Surrogate-model predictions

ML-estimated r2SCAN gives interstitial W diffusion in Y2O3 (space group Ia-3) (bixbyite, charge +4) an activation energy for migration of 2.23 eV.
ML-estimated HSE06 predicts that the La_B-N_B pair in h-BN (space group P63/mmc) has a binding energy (positive if they attract) (La_B(+1) + N_B(+1) → La_B–N_B(+2)) of 1.35 eV.
ML-predicted HSE06 gives Li in place of one Ge atom next to a Be interstitial in diamond-cubic Ge (space group Fd-3m) (remark: shallow levels aren't counted) a transition level above valence band (+1/-1) of 0.12 eV.
estimated HSE06 gives S substituting for C paired with an interstitial Be atom at nearest-neighbour distance in C (space group Fd-3m) (remark: shallow levels aren't counted) a thermodynamic +1/0 level above the valence band of 3.38 eV.
ML-estimated HSE06 gives the 1NN complex of B on the Mo sublattice with one Ni atom in place of a host Mo atom in bulk 2H-MoS2 a binding energy (attraction positive) for B_Mo(-1) + Ni_Mo(0) → B_Mo–Ni_Mo(-1) of 0.39 eV.
ML-predicted HSE06 gives the 1NN complex of the Zr-on-In substitution with the Ga interstitial in InGaZnO4 (space group P2/m) (an ordered alloy) (remark: shallow levels aren't counted) a E_C − ε(+2/0) of 0.03 eV.
surrogate HSE06 gives the F_C-Se_C pair in 4H-SiC (space group P63mc) (remark: shallow levels aren't counted) a position of the +2/+1 level above the VBM of 1.99 eV.
estimated HSE06 predicts that the Ta_Sn-N_i complex in cassiterite (SnO2) has a binding energy (positive if they attract) (Ta_Sn(+1) + N_i(-1) → Ta_Sn–N_i(0)) of 1.19 eV.